Compound & Symmetry & Theory & Remark & Result \\
\hline
Y solute in Ta at 650 K & - & ML-r2SCAN & - & free energy change per solute atom on segregation from the bulk to grain boundaries -0.95 eV \\
hexagonal Y$_3$N$_2$Te & P6$_3$/mmc & ML-r2SCAN+rVV10 & - & bulk modulus B$_0$ 122 GPa \\
Al0.4375Ga0.5625As/InAs on GaAs(001) & - & ML-HSE06+SOC & this method failed a lab check & band offset CBM(InAs) − CBM(Al$_{0.4375}$Ga$_{0.5625}$As) -0.97 eV \\
hexagonal magnesium(0001)/tetragonal Th$_2$N$_2$Te(103) interface & - & ML-r2SCAN+rVV10 with HSE06 band edges & this method failed a lab check & Schottky barrier Φ$_n$ 0.73 eV \\